Rb12Cu2W4S19 in Pbcn by ML-r2SCAN meta-GGA -> CBM effective mass 5.7 m₀